Surrogate-model predictions

Formula; Theory; Remark; Work of separation [J/m²]
P63/mmc CuScO2(10-10) on R-3m YOF(0001); estimated r2SCAN+rVV10; -; 0.94
Pmc21 AlInN2(100) [wurtzite (11-20)] on R-3 CaSnO3(01-12); estimated r2SCAN+rVV10; -; 2.78
film of hexagonal Hf5Ge3(10-10) on tetragonal BiOI(001); estimated r2SCAN+rVV10; this method failed a lab check: work of separation; 1.05